Estimated by a model fitted to DFT

* 2H-MoS2 (P63/mmc, hexagonal), Be on the Mo site neighboring a Mn interstitial defect: ML-estimated HSE06 hybrid DFT binding energy (positive if they attract) (Fermi level at mid-gap) 2.78 eV
* HfO2 (Pca21, orthorhombic), Li on the Hf site neighboring Ti on the Hf site: surrogate HSE06 hybrid DFT binding energy (positive if they attract) (Fermi level at mid-gap) 0.38 eV
* wurtzite ZnO (P63mc, hexagonal), Re on the Zn site neighboring Te on the O site: estimated HSE06 hybrid DFT (remark: shallow levels aren't counted) transition level above valence band (+3/+2) 1.09 eV
* NiSi2 (Fm-3m, cubic), Si-vacancy-assisted migration of Si-site Se, fluorite-type: surrogate r2SCAN meta-GGA migration barrier 1.61 eV
* h-BN (P63/mmc), Sc on B's site next to a vacancy of B: estimated HSE06 hybrid DFT binding energy (positive if they attract) (Sc_B(0) + v_B(-1) → Sc_B–v_B(-1)) 2.24 eV
* CuAu-I ordered InGaAs2 (P-4m2), Sr on Ga's site next to Zn on Ga's site, an ordered alloy: ML-HSE06 hybrid DFT (remark: shallow levels aren't counted) transition level above valence band (-1/-2) 0.39 eV
* zinc-blende Si0.5Ge0.5, Ta on the Si site neighboring the Ge self-interstitial, an ordered alloy: ML-predicted HSE06 hybrid DFT (remark: shallow levels aren't counted) transition level below conduction band (+3/+2) 1.1 eV
* diamond cubic Si, single vacancy neighboring a Co interstitial defect: ML-estimated HSE06 hybrid DFT binding energy (positive if they attract) (Fermi level at mid-gap) 1.59 eV
* theta-Al2O3, B on the Al site neighboring C on the O site: ML-HSE06 hybrid DFT (remark: shallow levels aren't counted) transition level above valence band (0/-1) 3.89 eV
* wurtzite GaN (P63mc, hexagonal), Ca on the Ga site neighboring Nb on the Ga site: estimated HSE06 hybrid DFT (remark: shallow levels aren't counted) transition level above valence band (+1/0) 2.61 eV
* 2H-WS2, Be on the W site neighboring Nb on the W site: surrogate HSE06 hybrid DFT (remark: shallow levels aren't counted) transition level above valence band (-1/-2) 0.81 eV
* SiC (P63mc), Bi migration by the vacancy mechanism, 4H, on C's site, paired with a vacancy of C, charge -1: estimated r2SCAN meta-GGA migration barrier 4.9 eV